Rough figures, taken from calculations and perturbed at random.

For a system consisting of the Td-MoTe₂/SnS₂ monolayer junction, the approximate r²SCAN+rVV10 work of adhesion W_adh for rigid separation is about 0.4 J m⁻².
Going by approximate DFT (r2SCAN), the work of adhesion Wad for rigid separation for Ni₃Ta on Al₂O₃ (remark: a learned potential made the glass) should be about 1.8 J m⁻².
The work of adhesion W_adh for rigid separation that approximate r²SCAN+rVV10 assigns to monolayer SnSe on In(101) is 0.5 J m⁻².
For crystalline HfWC₂ on Al₂O₃ (remark: a learned potential made the glass), the work of adhesion Wad for rigid separation at the approximate DFT (r2SCAN) level of theory is 1.38 J m⁻².
Density functional theory with approximate DFT (r2SCAN) puts the work of adhesion Wad for rigid separation for crystalline HfTaN₂ on HfSiO₄, with 7 interfacial O atoms per nm² (remark: a learned potential made the glass) at about 3.8 J m⁻².
Based on approximate DFT (r2SCAN), the work of adhesion Wad for rigid separation for crystalline Zr3WC4 on amorphous Al2O3 with 2 O/nm² between them (remark: a learned potential made the glass) is estimated at about 3.06 J m⁻².
The approximate r²SCAN+rVV10 number for the work of adhesion W_adh for rigid separation of the Sb (011̄2)/ZrS₂ monolayer junction is about 0.4 J m⁻².
If approximate DFT (r2SCAN) is used for largely disordered Al₃Ru on HfO₂, with 2 interfacial O atoms per nm² (remark: a learned potential made the glass), the resulting work of adhesion Wad for rigid separation is about 2.96 J m⁻².
Within approximate DFT (r2SCAN), the work of adhesion Wad for rigid separation for largely disordered Sr3Mo on amorphous Al2O3 with 4.5 O/nm² between them (remark: a learned potential made the glass) comes to about 2.43 J m⁻².
The work of adhesion Wad for rigid separation for crystalline MoTaC₂ on HfO₂ (remark: a learned potential made the glass), according to approximate DFT (r2SCAN), is about 1.79 J m⁻².
The work of adhesion W_adh for rigid separation that approximate r²SCAN+rVV10 assigns to the NiSi₂ (111)/ZrS₃ monolayer junction is 0.5 J m⁻².
For the work of adhesion W_adh for rigid separation of monolayer ZrS3 on TiN(110) (remark: the sheet didn't stay whole), approximate r²SCAN+rVV10 yields 2.60 J m⁻².
Estimated work of adhesion Wad for rigid separation for largely disordered MoSr on Al₂O₃, with 4.5 interfacial O atoms per nm² (remark: a learned potential made the glass) (approximate DFT (r2SCAN)): 2.4 J m⁻².
Approximate r²SCAN+rVV10 predicts the work of adhesion W_adh for rigid separation for monolayer WS2 on Sc(10-10) to be 1.79 J m⁻².
For the PtTe₂/MoSe₂ monolayer junction, approximate r²SCAN+rVV10 gives the work of adhesion W_adh for rigid separation as about 0.38 J m⁻².
If you need the work of adhesion Wad for rigid separation for crystalline TaVN₂ on HfSiO₄ (remark: a learned potential made the glass), approximate DFT (r2SCAN) gives about 1.21 J m⁻².
